Output of a DFT surrogate for real and hypothetical materials (not first-principles results):

When Ti4Mn2Hf3 (C2/m) is calculated with ML-r²SCAN, the largest spin moment within a sphere is 2.9 μB.

When Mn6CoBa2 (Fmmm) is calculated with ML-r²SCAN, the largest spin moment within a sphere is 3.8 μB.

We ran ML-r²SCAN on AgCo3Ti8 (P4/mmm) and found that its largest spin moment within a sphere is 1.3 μB.

We ran ML-r2SCAN+U on LiCo(SeO4)2 (C2/m) and found that its largest spin moment within a sphere is 2.7 μB.